1. KLiUS3 [Cmcm]: ML-r2SCAN+rVV10 average linear thermal expansion coefficient at room temperature 18.4 10⁻⁶/K
2. HfO [P-62m, #189]: ML-r2SCAN average linear thermal expansion coefficient at room temperature 6.2 10⁻⁶/K
3. Al2ScSe4 [P-3m1, #164]: ML-r2SCAN, quasi-harmonic to first order average linear CTE at room temperature (r2SCAN) 12.2 10⁻⁶/K
4. AlCaLaSe4 [P2_12_12_1, #19]: ML-r2SCAN average linear thermal expansion coefficient at room temperature 14.1 10⁻⁶/K
5. As7S [P63/mmc]: ML-r2SCAN+rVV10 average linear thermal expansion coefficient at room temperature 12.5 10⁻⁶/K
6. AsCdGaS [R3m, #160]: ML-r2SCAN+rVV10, quasi-harmonic to first order average linear CTE at room temperature (r2SCAN) 5.5 10⁻⁶/K
7. Al5Bi16MgRh10 [I4_1/acd, #142]: ML-r2SCAN average linear thermal expansion coefficient at room temperature 10.3 10⁻⁶/K
8. Al2ScSi5 [P4/mbm, #127]: ML-r2SCAN, quasi-harmonic to first order average linear CTE at room temperature (r2SCAN) 12.8 10⁻⁶/K
9. CdS5Zn4 [P3m1, #156]: ML-r2SCAN, quasi-harmonic to first order average linear CTE at room temperature (r2SCAN) 6.7 10⁻⁶/K
10. AgKO16Ta6 [Fdd2, #43]: ML-r2SCAN, quasi-harmonic to first order average linear CTE at room temperature (r2SCAN) 5.6 10⁻⁶/K
11. Co21Sc2Zn6 [Fm-3m, #225]: ML-r2SCAN average linear thermal expansion coefficient at room temperature 13.5 10⁻⁶/K
12. Ca2NbO6Ti [P2_1/m, #11]: ML-r2SCAN, quasi-harmonic to first order average linear CTE at room temperature (r2SCAN) 8.6 10⁻⁶/K
13. C6H10O5 [P21]: ML-r2SCAN, quasi-harmonic to first order average linear CTE at room temperature (r2SCAN) 23.2 10⁻⁶/K
14. ScRhPd3 [Cmcm]: ML-r2SCAN+rVV10, quasi-harmonic to first order average linear CTE at room temperature (r2SCAN) 10.8 10⁻⁶/K
15. HfTe2 [R-3m, #166]: ML-r2SCAN+rVV10, quasi-harmonic to first order average linear CTE at room temperature (r2SCAN) 14.1 10⁻⁶/K
16. Ba2Mn2O5 [P1]: ML-r2SCAN, quasi-harmonic to first order average linear CTE at room temperature (r2SCAN) 12.0 10⁻⁶/K
17. BBiO4Sr [P2_1/c, #14]: ML-r2SCAN, quasi-harmonic to first order average linear CTE at room temperature (r2SCAN) 12.2 10⁻⁶/K
18. MoO6Se2 [P2_1/c, #14]: ML-r2SCAN, quasi-harmonic to first order average linear CTE at room temperature (r2SCAN) 12.3 10⁻⁶/K
19. Al8Fe16HfSc7 [Fm-3m, #225]: ML-r2SCAN, quasi-harmonic to first order average linear CTE at room temperature (r2SCAN) 10.1 10⁻⁶/K
20. CoMn3N4 [C2/m]: ML-r2SCAN, quasi-harmonic to first order average linear CTE at room temperature (r2SCAN) 10.1 10⁻⁶/K
21. N4Ni6Tb [P-6m2, #187]: ML-r2SCAN, quasi-harmonic to first order average linear CTE at room temperature (r2SCAN) 9.9 10⁻⁶/K
22. Mg2V3CoGe8 [R3]: ML-r2SCAN, quasi-harmonic to first order average linear CTE at room temperature (r2SCAN) 12.9 10⁻⁶/K
23. Al2CaO4 [P6_3, #173]: ML-r2SCAN average linear thermal expansion coefficient at room temperature 6.5 10⁻⁶/K
24. GdKNaS4Sc [P2_1/c, #14]: ML-r2SCAN+rVV10, quasi-harmonic to first order average linear CTE at room temperature (r2SCAN) 15.6 10⁻⁶/K
25. Al3O4Zr [P6_3/mmc, #194]: ML-r2SCAN, quasi-harmonic to first order average linear CTE at room temperature (r2SCAN) 7.4 10⁻⁶/K
26. Ca5La3O13 [P6_3/m, #176]: ML-r2SCAN average linear thermal expansion coefficient at room temperature 12.4 10⁻⁶/K
27. BO4Ta [I4_1/amd, #141]: ML-r2SCAN, quasi-harmonic to first order average linear CTE at room temperature (r2SCAN) 2.9 10⁻⁶/K
28. C8GeSi7 [Pmm2, #25]: ML-r2SCAN average linear thermal expansion coefficient at room temperature 2.4 10⁻⁶/K
29. CdTeO2F2 [I41md]: ML-r2SCAN, quasi-harmonic to first order average linear CTE at room temperature (r2SCAN) 13.9 10⁻⁶/K
30. Ga7Sc5 [C2/m, #12]: ML-r2SCAN, quasi-harmonic to first order average linear CTE at room temperature (r2SCAN) 13.6 10⁻⁶/K
31. B2CrTi [Pmc2_1, #26]: ML-r2SCAN average linear thermal expansion coefficient at room temperature 5.7 10⁻⁶/K
32. Co2FeSc [Fm-3m, #225]: ML-r2SCAN average linear thermal expansion coefficient at room temperature 10.5 10⁻⁶/K